Estimated by a model fitted to DFT

ML-HSE06 run on monoclinic HfO2 in P21/c, As on Hf's site next to W on Hf's site finished: binding energy (positive if they attract) (As_Hf(-1) + W_Hf(0) → As_Hf–W_Hf(-1)) = 0.1 eV
ML-predicted HSE06 run on theta-Al2O3, Mg replacing Al adjacent to Fe replacing Al (remark: shallow levels aren't counted) finished: transition level above valence band (+1/0) = 0.57 eV